Cu44Ga3In3Sc3Hf (P-62m, #189) | ML-r²SCAN | shear modulus 46 GPa
Pa7Cr3O19 (P6_3/m, #176) | ML-r²SCAN | shear modulus 72 GPa
Ga4Zr2Y (I4/mmm, #139) | ML-r²SCAN | shear modulus 57 GPa
ZrTi2C3 (P-3m1) | ML-r²SCAN | shear modulus 183 GPa
SnTlBr3 (R3m, #160) | ML-r2SCAN+rVV10 | shear modulus 5 GPa
CuLi6B4O10 (P-1, #2) | ML-r²SCAN | shear modulus 34 GPa
Se6Sn2Si (P-62m, #189) | ML-r²SCAN | shear modulus 12 GPa
MnSb2O6Se (C2/c, #15) | ML-r2SCAN+U | shear modulus 22 GPa